Estimates, from a fitted model

Columns: ML-estimated Debye characteristic temperature [K]; ML-estimated volume per atom [Å³]; ML-estimated formation enthalpy [eV/atom]; ML-estimated highest phonon frequency [cm-1]; ML-estimated thermal conductivity [W/(m K)]
Cr0.04Ni0.96 = 469 10.97 0.02 298 75
Ti3Al0.23Ga0.77 = 439 16.61 -0.31 324 6.5
MoRu₂ = 443 14.23 -0.03 251 35.1
Fe4B2Al3 = 593 10.56 -0.36 745 7.9
Al3Zr10Co = 296 20.8 -0.36 294 7.3
Ag₀.₉₄Na₀.₀₆Cl = 154 21.8 -0.71 169 0.488
Sr₂Co₃As₂O₂ (I4/mmm, no. 139) = 272 16.08 -1.3 461 4.50
RbCsZrTe₃ = 123 41.7 -1.2 225 0.59
CrCd2 = 232 18.92 0.10 188 18.3
Ba₃Al₂Sb₄ (Pnma, no. 62) = 197 35.1 -0.9 292 1.13
Zr₄.₄₉Ti₀.₅₁Sn₃ = 304 21.9 -0.70 273 6.3
Ta3AlSe6 = 244 21.1 -1.0 392 1.93
CrPt0.5Pd0.5Ge = 260 15.00 -0.35 259 3.19
Mg₀.₉Ni₀.₁O = 897 9.33 -2.9 557 13.4
Au₀.₈₆Fe₀.₁₄ = 162 16.44 0.05 167 31.2
Ta₇Ti₃ = 220 18.01 -0.02 238 15.7
InS₂ (P2₁/c, no. 14) = 247 22.3 -0.57 412 2.25
WO₂.₆F₀.₄ = 352 13.08 -2.3 1063 5.5
W₀.₁Mo₇.₉Ga₄₁ = 247 17.42 -0.14 294 9.7
SrTe3P2 = 191 29.6 -0.63 352 1.12
Ti₀.₉₉Zr₀.₀₁ = 404 17.71 -0.03 220 21.3
Ag4BS4Cl2O2F4 = 155 19.12 -1.1 1317 0.415
NaSn2O2 = 247 19.22 -1.4 537 2.15
Rh₃S₂ = 377 14.83 -0.39 413 14.1
CuH₁₀Ti₄N₆Cl₂O₄ = 390 10.84 -1.2 2909 2.54
Tm₄MgGe = 233 25.8 -0.47 226 1.29
NdC₂Cl₂ = 247 20.2 -1.3 1428 1.65
GeInRh (P6₃mc, no. 186) = 291 17.38 -0.45 244 13.1
LuNi0.68Si3.0674Al0.0626 = 465 16.22 -0.57 413 19.5
La3(Ge3Ru4)2 = 332 17.56 -0.57 301 5.5
Na2LaTa2O7 = 416 13.41 -3.1 865 1.88
Ba₀.₃₄Sr₀.₆₆Pb₃ = 131 31.7 -0.44 130 13.2